Estimated by a model fitted to DFT

Crystal; Space group; System; Theory; Result
4H-SiC; -; H_i defect directly beside the Al_C substitutional defect; estimated HSE06; binding energy of the pair in charge state +1 1.11 eV
monoclinic HfO2; P21/c; As_O-C_Hf complex; estimated HSE06; binding energy (positive if they attract) (between neutral defects) 2.69 eV
baddeleyite (ZrO2); -; nearest-neighbor pair of Ti substituting for Zr and substitutional Cd on the Zr sublattice; ML-HSE06; fixed-charge binding energy for Cd_Zr(+1) + Ti_Zr(+1) → Cd_Zr–Ti_Zr(+2) 0.18 eV
c-In2O3; -; substitutional S on the O sublattice paired with interstitial F; surrogate HSE06; binding energy for all-neutral constituents 0.91 eV
α-quartz SiO2; -; first-neighbour pair formed by a single As atom replacing O and C substituting for Si; surrogate HSE06; pair binding energy at total charge +3 3.53 eV
wurtzite GaN; -; In_Ga-Nb_Ga complex; ML-estimated HSE06; Fermi-level-dependent binding energy at the conduction band's bottom 0.08 eV
diamond (C); -; nearest-neighbour configuration of the Ag_C substitutional defect and the W-on-C substitution; ML-HSE06; binding energy (positive if they attract) (Ag_C(-1) + W_C(+1) → Ag_C–W_C(0)) 5.8 eV
AlN; -; +3 state of Lu on interstitial sites, wurtzite; ML-predicted r2SCAN; energy barrier for diffusion (excluding formation) 1.54 eV